# Approximate values from a learned model for possibly hypothetical materials

| crystal | method | remark | E_c − E_F at the interface [eV] |
|---|---|---|---|
| single-layer PdSe2 supported on Al (110) | ML-r²SCAN+rVV10 with HSE06 band edges | this method failed a lab check | 0.87 |